{"compound": "SrTiO3/BaZrO3 on SrZr0.75Hf0.25O3(001)", "method": "an ML model of a dielectric-dependent hybrid + SOC", "remark": "this method failed a lab check", "conduction band discontinuity ΔEc (positive if higher in BaZrO₃) [eV]": 1.40}
{"compound": "β-Al₁.₅In₀.₅O₃/β-Ga₂O₃ heterojunction on a (010) β-In₀.₂₅Ga₁.₇₅O₃ substrate", "method": "an ML model of a dielectric-dependent hybrid + SOC", "remark": "this method failed a lab check", "conduction band discontinuity ΔEc (positive if higher in β-Ga₂O₃) [eV]": -0.85}
{"compound": "K0.5Na0.5TaO3/LaAl0.25Sc0.75O3 on SrHfO3(001)", "method": "an ML model of a dielectric-dependent hybrid + SOC", "remark": "this method failed a lab check", "conduction band discontinuity ΔEc (positive if higher in LaAl₀.₂₅Sc₀.₇₅O₃) [eV]": 2.46}
{"compound": "K0.5Ag0.5NbO3/LaScO3 on SrHf0.75Ti0.25O3(001)", "method": "an ML model of a dielectric-dependent hybrid + SOC", "remark": "this method failed a lab check", "conduction band discontinuity ΔEc (positive if higher in LaScO₃) [eV]": 3.11}
{"compound": "β-Al0.5Ga1.5O3/β-Al1.25Ga0.75O3 on β-Al0.75In0.25GaO3(010)", "method": "an ML model of a dielectric-dependent hybrid + SOC", "remark": "this method failed a lab check", "conduction band discontinuity ΔEc (positive if higher in β-Al₁.₂₅Ga₀.₇₅O₃) [eV]": 0.81}
{"compound": "PbSnO₃/BaSn₀.₂₅Ti₀.₇₅O₃ heterojunction on a (001) CaHf₀.₇₅Ge₀.₂₅O₃ substrate", "method": "an ML model of a dielectric-dependent hybrid + SOC", "remark": "this method failed a lab check", "conduction band discontinuity ΔEc (positive if higher in BaSn₀.₂₅Ti₀.₇₅O₃) [eV]": -0.22}
{"compound": "Ba₀.₅Ca₀.₅Zr₀.₇₅Ge₀.₂₅O₃/Ba₀.₅Pb₀.₅ZrO₃ heterojunction on a (001) YInO₃ substrate", "method": "an ML model of a dielectric-dependent hybrid + SOC", "remark": "this method failed a lab check", "conduction band discontinuity ΔEc (positive if higher in Ba₀.₅Pb₀.₅ZrO₃) [eV]": -0.63}
{"compound": "SrZr₀.₅Sn₀.₅O₃/BaZr₀.₇₅Sn₀.₂₅O₃ heterojunction on a (001) BaZr₀.₇₅Sn₀.₂₅O₃ substrate", "method": "an ML model of a dielectric-dependent hybrid + SOC", "remark": "this method failed a lab check", "conduction band discontinuity ΔEc (positive if higher in BaZr₀.₇₅Sn₀.₂₅O₃) [eV]": -0.66}